# Values estimated by a neural network for materials that may not exist (not calculations)

We ran ML-DFT-r2SCAN on Sc2Ni13Sn6Pd39 (space group No. 10) and found that its volume is 14.6 Å³ per atom.
When BaCa2 (space group No. 191) is calculated with ML-DFT-r2SCAN, the volume is 49.3 Å³ per atom.
We ran ML-DFT-r2SCAN on La8Ta7SiO31F (space group No. 1) and found that its volume is 13.7 Å³ per atom.
We ran ML-DFT-r2SCAN on Rb3Ge2BiO6 (space group No. 12) and found that its volume is 19.1 Å³ per atom.
When LaScZn (space group No. 129) is calculated with ML-DFT-r2SCAN, the volume is 25.9 Å³ per atom.
We ran ML-DFT-r2SCAN on Sr3Y9Sb3Pd2Se15 (space group I4/mmm) and found that its volume is 26.3 Å³ per atom.
When TlSr2NbO6 (space group No. 148) is calculated with ML-DFT-HSE06, the volume is 14.1 Å³ per atom.
When W3Ru2Si3 (space group No. 221) is calculated with ML-DFT-r2SCAN, the volume is 13.8 Å³ per atom.
We ran ML-DFT-r2SCAN on Cr2Ga4Cu7Si2Rh8 (space group No. 160) and found that its volume is 12.9 Å³ per atom.
We ran ML-DFT-PBEsol on MgAl2Ga (space group No. 139) and found that its volume is 17.2 Å³ per atom.
When AuLiC (space group No. 2) is calculated with ML-DFT-r2SCAN, the volume is 14.4 Å³ per atom.
We ran ML-DFT-r2SCAN on InCdFe4Se8 (space group No. 47) and found that its volume is 24.4 Å³ per atom.